Estimated by a model fitted to DFT

At the estimated r²SCAN+rVV10 level, a P63mc PbI2(0001) [4H polytype]/I41/amd NbBO4(110) stack shows a work of separation of 0.19 J/m2.
At the estimated r²SCAN+rVV10 level, a Sr(001) coating on B-terminated aluminium diboride-type ZrB2(0001) (remark: this method has passed no lab check, and failed one on pairs that react) shows a work of separation of 3.03 J/m2.
According to estimated r²SCAN+rVV10, a Fm-3m ZrC(100)/Fm-3m ScSb(100) stack has a work of separation of 1.06 J/m2.
At the estimated r²SCAN+rVV10 level, a Pm-3n Nb3Au(100)/C2/c Cu6Sn5(001) stack shows a work of separation of 3.27 J/m2.
According to estimated r²SCAN+rVV10, a Ga(010) coating on molybdenum disilicide-type MoSi2(001) (remark: this method has passed no lab check, and failed one on pairs that react) has a work of separation of 2.15 J/m2.
According to estimated r²SCAN+rVV10, a Fd-3m LaPt2(110)/Ibam V6Si5(011) stack has a work of separation of 2.99 J/m2.
According to estimated r²SCAN+rVV10, a Cmcm ZrSi(010)/I41/a SrZnF4(001) stack (remark: this method failed a lab check: work of separation) has a work of separation of 1.11 J/m2.
At the estimated r²SCAN+rVV10 level, Pmmn Cu3Al(001) on I4/mmm NbGa3(112) shows a work of separation of 2.78 J/m2.
At the estimated r²SCAN+rVV10 level, P63/mmc V2AlC(0001) on C2221 Y3TaO7(110) (remark: this method failed a lab check: work of separation) shows a work of separation of 2.61 J/m2.
According to estimated r²SCAN+rVV10, an I4/m Nb5Se4(100)/P-3m1 Co2AlSi2(01-11) stack has a work of separation of 0.81 J/m2.
At the estimated r²SCAN+rVV10 level, Pm-3m SrTl(100) on P42/mnm IrO2(110) shows a work of separation of 3.41 J/m2.
At the estimated r²SCAN+rVV10 level, a Fm-3m MgO(100)/I-42d AgAlS2(101) stack shows a work of separation of 0.9 J/m2.
At the estimated r²SCAN+rVV10 level, Fd-3m YNi2(111) on Pm-3m TmAu(111) shows a work of separation of 3.26 J/m2.
At the estimated r²SCAN+rVV10 level, a Fd-3m ZrMo2(100)/P42/mnm MoO2(001) stack shows a work of separation of 3.91 J/m2.
At the estimated r²SCAN+rVV10 level, a Pnnm InS(101)/P63/mmc GaS(0001) stack shows a work of separation of 0.33 J/m2.
At the estimated r²SCAN+rVV10 level, I4122 CdAs2(100) on P4/nmm LaSF(001) shows a work of separation of 0.6 J/m2.
At the estimated r²SCAN+rVV10 level, R-3m Sr2NBr(0001) on Fd-3m Si(111) shows a work of separation of 0.88 J/m2.
At the estimated r²SCAN+rVV10 level, Im-3m Li(110) on P63/mmc Hf(10-10) shows a work of separation of 1.79 J/m2.
According to estimated r²SCAN+rVV10, Pm-3m LaSn3(100) on Fm-3m Pb(110) has a work of separation of 1.18 J/m2.
According to estimated r²SCAN+rVV10, a Pm-3m PrCd(110)/P4/nmm WO3(001) stack (remark: this method failed a lab check: work of separation) has a work of separation of 2.46 J/m2.
At the estimated r²SCAN+rVV10 level, a R-3c Al2O3(01-12)/I4/mmm BaO2(110) stack shows a work of separation of 1.12 J/m2.
At the estimated r²SCAN+rVV10 level, a Fm-3m GeTe(111)/Fd-3m ZnAl2S4(111) stack shows a work of separation of 0.91 J/m2.
At the estimated r²SCAN+rVV10 level, Fm-3m TaN(100) on R-3m Ba2PCl(10-14) (remark: this method failed a lab check: work of separation) shows a work of separation of 0.92 J/m2.
According to estimated r²SCAN+rVV10, a Pm-3m FeNi3(111)/P4/mmm TiAl(101) stack has a work of separation of 4.6 J/m2.